Estimates, from a fitted model

compound | ML-estimated bulk modulus [gigapascals]
AgGe | 80
BiIn3S6 | 39
Cu2MnNaCl7 | 18
AsPSe (P4/nmm) | 18
TiCu2SiO6 | 100
Tl3Al3HoSeF13 | 43
Co2CO4 | 130
Cs3InAs2 | 15
Hf3MnO | 160
In2Cl3 | 17
CaTi1.1Si0.9O5 | 130
Mg0.801In0.089C2 | 65
Ba10O25P6 | 76
Ce0.96Ni0.04B6 (Pm-3m) | 180
CdNiS2 | 70
CoHf2 | 110
Pt4Rh | 270
AgH | 55
V5S6 | 100
GdKS4 (P4/nbm) | 44
NdFeAsO0.96F0.04 | 100
Ga4Cd2Zn2Na2Se11 | 38
YbCr4Sb4 | 66
Co3Si0.6Ge0.4 | 200
Bi2SeF | 52
Yb0.03Er0.97 | 44
Tm8Pd10Ni6Gd3Al14 | 110
Y2Yb | 28
VAl2 | 120
CuNaKF4 | 41
benitoite-type BaTiGe3O9 | 100
Zn2O | 79